Machine-learning estimates, not calculations

| compound | space group | case | functional | remark | result |
|---|---|---|---|---|---|
| zinc-blende InP | - | Ga substituting for P as a nearest neighbour of a single Mo atom replacing In | estimated HSE06 | shallow levels aren't counted | 0/-1 level, VBM-referenced 1.13 eV |
| rutile GeO2 | P42/mnm | P on O's site next to interstitial C | ML-HSE06 | shallow levels aren't counted | energy of the +7/+5 transition below the conduction band bottom 3.57 eV |
| ZnSe | - | Hf interstitial carrying total charge +2, zinc-blende | ML-predicted HSE06 | - | hopping barrier for long-range diffusion 1.39 eV |
| α-Al2O3 | - | nearest-neighbour configuration of Cl occupying one O site and an interstitial O atom | ML-HSE06 | shallow levels aren't counted | thermodynamic +3/+2 level above the valence band 0.15 eV |
| bulk hexagonal BN | - | C_B-Ca_B pair | ML-predicted HSE06 | shallow levels aren't counted | thermodynamic charge transition level (+2/+1) from the valence band 0.23 eV |
| wurtzite ZnO | - | nearest-neighbor pair of Mg replacing a Zn atom and Ca on the Zn site | ML-estimated HSE06 | - | binding energy at E_F = the conduction band's bottom -0.02 eV |
| Hf0.5Zr0.5O2 in hafnia's polar orthorhombic form, with Hf and Zr in alternate (001) planes | - | P on Zr's site next to interstitial Fe | surrogate HSE06 | shallow levels aren't counted | ε(-3/-4) above the valence band maximum 5.36 eV |
| cubic Y2O3 | Ia-3 | Be at an interstitial site and a single Ni interstitial side by side | ML-HSE06 | - | binding energy when E_F lies at mid-gap -0.08 eV |